Approximate values from a learned model

Calculations on a (001) slab of MgO2Sr in Pnma with an ML model of the study of adsorption in HSE06+D4 (starting from r²SCAN's structures) yield an adsorption energy of CO by HSE06+D4 of -0.6 eV.

With ML-DFT-r2SCAN, we obtain for a dilute Ga solute in Al in Fm-3m a heat of solution from its element of 0.3 eV.

Calculations on Ta3Al2C(100) grown on Ni3P(110) with ML-r²SCAN+rVV10 (remark: this method failed a lab check) yield a work of separation of 3.8 J/m².

With ML-r²SCAN+rVV10 with HSE06 band edges, we obtain for Ni(001)/ZnWO4(010) an electron barrier of 0.6 eV.